Surrogate-model predictions

| Crystal | Symmetry | System | Method | Remark | Result |
|---|---|---|---|---|---|
| baddeleyite-type hafnium oxide | - | Ti–Mn defect pair (Ti_Hf–Mn_Hf) | ML-HSE06 | shallow levels aren't counted | E(+2/+1) - E_VBM 0.51 eV |
| 4H-SiC | P63mc | Al on Si's site next to Au on C's site | estimated HSE06 | shallow levels aren't counted | E(0/−1) - E_VBM 1.52 eV |